Compound & Symmetry & System & Theory & Remark & Result \\
\hline
interface between Fe and AlP (001) & - & - & ML-r2SCAN meta-GGA & - & interface energy 3.52 J/m² \\
Cs2B12H12 & Fm-3 & - & ML-r2SCAN meta-GGA & - & hole mass 14.2 m_e \\
amorphous magnesium yttrium oxide (Y/(Mg+Y) = 0.43) & - & - & ML-r2SCAN+rVV10 & a learned potential made the glass & formation energy -3.29 eV/atom \\
hexagonal Bi3Sc3Zr10 & #189 & (10-12) slab & ML-r2SCAN meta-GGA & - & work function 3.54 eV \\
GaSb/In0.125Ga0.875As0.4375P0.5625 on GaAs(001) & - & - & ML-HSE06+SOC & this method failed a lab check & hole barrier from the first layer into the second 1.32 eV \\
Ag(001) on Sc2O3(110) (bixbyite structure) & - & - & ML-r2SCAN+rVV10 & this method failed a lab check & work of separation 0.85 J/m² \\
Hf36InSi18P17 & P-3m1 & - & ML-r2SCAN meta-GGA & - & bulk modulus 140 GPa \\
monoclinic ScTlI4 & #13 & - & ML-r2SCAN+rVV10 & - & estimated band gap 2.10 eV \\
Pnma YAlO3 (100)/P21/c La2SiO5 (10-1) interface & - & - & ML-r2SCAN+rVV10 & this method failed a lab check & work of separation 1.55 J/m² \\
CaCu2SnO4 & Pbcm & - & ML-r2SCAN meta-GGA & - & formation energy -1.67 eV per atom \\
triclinic Pd24Ni12Ca8Sr3Ba & #1 & - & ML-r2SCAN meta-GGA & - & formation energy -0.40 eV per atom \\
Dy(SeO3)F & Pnma & at 300 K & ML-r2SCAN meta-GGA & - & isotopically pure lattice thermal conductivity 2.51 W/(m K) \\
triclinic K2Sb4S7 & #2 & - & ML-r2SCAN+rVV10 & - & bulk modulus 20.5 GPa \\
Pm-3m HfRu (110)/Pmmn Cu3Sn (100) interface & - & - & ML-r2SCAN+rVV10 & this method failed a lab check & work of separation 3.50 J/m² \\
monoclinic RuRhSe4 & #14 & - & ML-r2SCAN meta-GGA & - & formation energy -0.45 eV per atom \\
tetragonal Al2Co12Mg5 & #87 & - & ML-r2SCAN meta-GGA & - & plasma frequency 3.90 eV \\